Pm-3m SrMnO$_{3}$ (100)/Fd-3m ZnAl$_{2}$S$_{4}$ (100) / ML-r2SCAN+rVV10 with HSE06 band edges / valence-band edge of SrMnO$_{3}$ above that of ZnAl$_{2}$S$_{4}$: -0.04 eV